Surrogate-model predictions

Task: estimate the surrogate r2SCAN+rVV10 result for Pm3̄m HoMg(110) on a P4₂/n Hf₃Ge(110) substrate.
Answer: ideal work of separation (W_sep) 2.7 J/m2

Task: estimate the surrogate r2SCAN+rVV10 result for Fm3̄m Rh(110) on a Pm3̄m RuAl(110) substrate.
Answer: ideal work of separation (W_sep) 4.42 J/m2

Task: estimate the surrogate r2SCAN+rVV10 result for P3̄m1 Ta₂C(101̄0) on a P4₂/nmc ZrO₂(001) substrate (remark: this method failed a lab check: work of separation).
Answer: ideal work of separation (W_sep) 2.53 J/m2

Task: estimate the surrogate r2SCAN+rVV10 result for Pm3̄m SrTiO₃(100) on a F4̄3m BeTe(110) substrate.
Answer: ideal work of separation (W_sep) 0.49 J/m2

Q: What does surrogate r2SCAN+rVV10 give for Fm3̄m HfN(100) on a Fm3̄m LaS(100) substrate?
A: The ideal work of separation (W_sep) is 1.09 J/m2.

Q: What does surrogate r2SCAN+rVV10 give for Cmce LaOS(110) on a R3̄m Sr₂NI(0001) substrate?
A: The ideal work of separation (W_sep) is 0.29 J/m2.

Q: What does surrogate r2SCAN+rVV10 give for Pm-3m HoTl(111) on P-3m1 Co2AlSi2(0001)?
A: The ideal work of separation (W_sep) is 2.61 J/m2.

Task: estimate the surrogate r2SCAN+rVV10 result for Fm3̄m Ba₂MgWO₆(110) on a R3̄m LiCoO₂(101̄4) substrate.
Answer: ideal work of separation (W_sep) 1.06 J/m2

Q: What does surrogate r2SCAN+rVV10 give for I4/mmm In(101) on P-62m Pd2Si(11-21)?
A: The ideal work of separation (W_sep) is 1.84 J/m2.

Q: What does surrogate r2SCAN+rVV10 give for P6322 Ni3N(0001) on P63/mmc Zn(0001)?
A: The ideal work of separation (W_sep) is 3.56 J/m2.

Q: What does surrogate r2SCAN+rVV10 give for Pnma BaH₂(001) on a Fm3̄m SrF₂(111) substrate?
A: The ideal work of separation (W_sep) is 0.56 J/m2.

Q: What does surrogate r2SCAN+rVV10 give for P6₃/mmc La(0001) on an Im3̄m W(100) substrate?
A: The ideal work of separation (W_sep) is 3.48 J/m2.

Task: estimate the surrogate r2SCAN+rVV10 result for R3m GeTe(112̄0) on a Pmmm KAuO₂(010) substrate.
Answer: ideal work of separation (W_sep) 0.27 J/m2

Task: estimate the surrogate r2SCAN+rVV10 result for P63/mmc Re(10-10) on C2/m Sr2Ru3O10(100).
Answer: ideal work of separation (W_sep) 2.52 J/m2

Q: What does surrogate r2SCAN+rVV10 give for Pnma MoGe2(100) on Pm-3m YMg(100)?
A: The ideal work of separation (W_sep) is 3.07 J/m2.

Task: estimate the surrogate r2SCAN+rVV10 result for a film of V(110) on zinc blende-type BN(110) (remark: this method failed its lab check).
Answer: separation work 3.52 J/m2

Task: estimate the surrogate r2SCAN+rVV10 result for a film of CuZn(110) on TiAl-terminated Ti₃AlC(001) (remark: this method has passed no lab check, and failed one on pairs that react).
Answer: separation work 2.72 J/m2

Q: What does surrogate r2SCAN+rVV10 give for Fm3̄m Al(100) on a Pm3̄m TbZn(111) substrate?
A: The ideal work of separation (W_sep) is 2.28 J/m2.

Q: What does surrogate r2SCAN+rVV10 give for Pnma NiGe(011) on a P2₁2₁2 Pd₇Se₄(010) substrate?
A: The ideal work of separation (W_sep) is 2.41 J/m2.

Task: estimate the surrogate r2SCAN+rVV10 result for Ibam Ba2ZnBi2(010) on P63mc CdS(11-20).
Answer: ideal work of separation (W_sep) 0.92 J/m2

Q: What does surrogate r2SCAN+rVV10 give for Im3̄m Na(100) on a Fd3̄m MgAl₂O₄(100) substrate (remark: this method failed a lab check: work of separation)?
A: The ideal work of separation (W_sep) is 1.6 J/m2.

Q: What does surrogate r2SCAN+rVV10 give for P2₁/c HfO₂(101̄) on a P2₁/m TiS₃(001) substrate?
A: The ideal work of separation (W_sep) is 0.54 J/m2.

Task: estimate the surrogate r2SCAN+rVV10 result for Cmcm Ta3N5(001) on R-3m NaErS2(10-14).
Answer: ideal work of separation (W_sep) 1.06 J/m2

Task: estimate the surrogate r2SCAN+rVV10 result for I41/a CaZnF4(101) on P-3m1 MgBe2N2(0001).
Answer: ideal work of separation (W_sep) 1.23 J/m2

Task: estimate the surrogate r2SCAN+rVV10 result for Fd-3m ZrMo2(100) on Fm-3m MgS(100) (remark: this method failed a lab check: work of separation).
Answer: ideal work of separation (W_sep) 1.9 J/m2

Task: estimate the surrogate r2SCAN+rVV10 result for P6₃/mmc Ti(101̄0) on a P4₂/mnm RuO₂(100) substrate.
Answer: ideal work of separation (W_sep) 7.91 J/m2

Task: estimate the surrogate r2SCAN+rVV10 result for Pm3̄m TiIr₃(110) on a Fm3̄m ThP(100) substrate.
Answer: ideal work of separation (W_sep) 3.53 J/m2

Q: What does surrogate r2SCAN+rVV10 give for Fd3̄m YRh₂(100) on a P6/mmm LaGa₂(0001) substrate?
A: The ideal work of separation (W_sep) is 3.2 J/m2.

Q: What does surrogate r2SCAN+rVV10 give for P21/m ZrTe3(001) on P4/nmm BaHCl(001) (remark: this method failed a lab check: work of separation)?
A: The ideal work of separation (W_sep) is 0.25 J/m2.

Q: What does surrogate r2SCAN+rVV10 give for Fm3̄m Au(110) on a P6₃/m LaBr₃(101̄0) substrate (remark: this method failed a lab check: work of separation)?
A: The ideal work of separation (W_sep) is 0.45 J/m2.

Q: What does surrogate r2SCAN+rVV10 give for Pnma BaCu₂S₂(001) on a R3̄m TlSbTe₂(0001) substrate?
A: The ideal work of separation (W_sep) is 0.63 J/m2.

Q: What does surrogate r2SCAN+rVV10 give for a film of Ce(001) on corundum-type Ga₂O₃(112̄0) (remark: this method failed a lab check: a work of adhesion's change between two substrates)?
A: The separation work is 3.04 J/m2.